Estimated by a model fitted to DFT

wurtzite GaN, -1 state of I_i
functional: ML-estimated r2SCAN
diffusion barrier: 1.33 eV

GeO2 in P3121, diffusing B interstitials [+1], α-quartz
functional: ML-predicted r2SCAN
migration barrier: 1.76 eV

ZrO2, diffusing Pd interstitials carrying total charge 0, tetragonal
functional: ML-HSE06
rate-limiting migration barrier: 1.32 eV

GaAs in F-43m, +2 state of the interstitial W atom, zinc-blende
functional: ML-estimated HSE06
migration barrier: 1.26 eV

wurtzite AlN, Mo interstitial [+3]
functional: ML-predicted r2SCAN
migration energy: 2.21 eV

YOF, interstitially diffusing Ru in charge state +2, rhombohedral
functional: surrogate HSE06
migration barrier: 2.64 eV

YF3 in Pnma, migration of interstitial B, orthorhombic, charge +3
functional: ML-estimated r2SCAN
migration barrier: 1.23 eV

silicon, In on the Si site paired with a Si vacancy in the -2 charge state
functional: ML-predicted HSE06
migration enthalpy: 2.06 eV

ZrSiO4 in I41/amd, S in interstitial configuration in charge state +2, zircon-type
functional: ML-r2SCAN
hopping barrier for long-range diffusion: 1.32 eV

SiC in P63mc, Co interstitial with charge -1, 4H
functional: ML-estimated r2SCAN
rate-limiting migration barrier: 1.92 eV

CaF2 in Fm-3m, Sb_Ca + V_Ca complex in charge state -1, fluorite-type
functional: estimated HSE06
diffusion barrier: 2.14 eV

Si3N4 in P63/m, vanadium migration by the interstitial mechanism, β-phase, charge 0
functional: ML-predicted r²SCAN
migration barrier: 0.77 eV